{"formula": "MnAlF6", "sg": "R-3", "case": "(0001) surface", "xc": "ML-r2SCAN+U", "position of filled surface states above the valence band edge [eV]": 0.531}
{"formula": "Zr4NiZn3", "sg": "P4/mmm", "xc": "ML-DFT-r2SCAN", "product of bulk resistivity and mean free path (ρ0λ) along the optimal axis [×10⁻¹⁶ Ω m²]": 23.2}
{"formula": "Cu2ZnRuC6As6", "sg": "Fm-3m, #225", "xc": "ML-r2SCAN shifted to the HSE06 gap", "predicted absorption edge offset above Eg [eV]": 0.482}
{"formula": "Bi2PtTi6", "sg": "P-62m, #189", "xc": "ML-DFT-r2SCAN", "modulus of hydrostatic compression [GPa]": 112}
{"formula": "Al2NaCsCl8", "sg": "R-3, #148", "xc": "ML-r2SCAN shifted to the HSE06 gap+SOC", "ordinary-ray index of refraction at a wavelength of 589 nm": 1.66}
{"formula": "Fe4Co2ReSi3Ni", "sg": "Pm", "xc": "ML-DFT-r2SCAN", "stiffness matrix element C13 [GPa]": 147}
{"formula": "La8Ag35Ge7Rh7", "sg": "R-3m, #166", "xc": "ML-DFT-r2SCAN", "Debye temperature from the first moment of the phonon density of states [K]": 208}
{"formula": "Ir5Mn2Cr", "sg": "Amm2, #38", "xc": "ML-DFT-r2SCAN", "longitudinal acoustic velocity [km/s]": 5.07}
{"formula": "Nb4VZnCr3Sn12O8", "sg": "P-1", "xc": "ML-r2SCAN+U", "width of the magnon spectrum [meV]": 64}
{"formula": "CdAg2GeTeSe3", "sg": "Cm, #8", "case": "vanadium atom occupying a germanium lattice site, in the growth that favours it most", "xc": "ML-r2SCAN+rVV10 with HSE06 band edges", "remark": "further charges may be stable", "formation energy in the -1 charge state with the Fermi level at the valence band maximum [eV]": 1.75}
{"formula": "Cu3Bi3O", "sg": "Fd-3m, #227", "xc": "ML-DFT-r2SCAN", "Re(ε) at 633 nm": -1.2}
{"formula": "Hf5Si5B4As", "sg": "I4/mcm", "xc": "ML-DFT-r2SCAN", "magnetic moment per atom [Bohr magnetons per atom]": 0.000}